Machine-learning estimates, not calculations

| Crystal | Symmetry | Case | Theory | Migration barrier [eV] |
|---|---|---|---|---|
| θ-Al2O3 | - | Mo(i) migration, triply positive | surrogate r2SCAN meta-GGA | 1.57 |
| bixbyite In2O3 | - | Ag(i) migration, doubly positive | surrogate r2SCAN meta-GGA | 0.85 |
| monoclinic ZrO2 | - | diffusion of the Mo(Zr)-V(Zr) complex, doubly negative | ML-estimated r2SCAN meta-GGA | 3.08 |
| zinc-blende GaAs | - | diffusion of the W(Ga)-V(Ga) complex, net charge 0 | ML-estimated r2SCAN meta-GGA | 2.26 |
| AlAs | F-43m | Zr migration by the interstitial mechanism, zinc-blende, charge +4 | ML-estimated r2SCAN meta-GGA | 2.23 |
| zinc-blende BAs | - | Hf(i) migration, doubly positive | estimated HSE06 hybrid DFT | 2.58 |
| wurtzite BeO | - | diffusion of the Te(O)-V(O) complex, net charge 0 | ML-predicted r2SCAN meta-GGA | 5.46 |
| NiSi2 | Fm-3m | Cu migration by the vacancy mechanism, fluorite-type, on Si's site, paired with a vacancy of Si | ML-r2SCAN meta-GGA | 1.69 |
| wurtzite ZnO | - | P(i) migration, singly negative | ML-r2SCAN meta-GGA | 1.08 |